# Output of a DFT surrogate for possibly hypothetical materials (not first-principles results)

Compound, Functional, Remark, Electron injection barrier [eV]
a-Al0.9Si0.1O1.55 on 1L-MoS2, ML-r2SCAN with hybrid band edges, a learned potential made the glass; this method failed a lab check, 2.25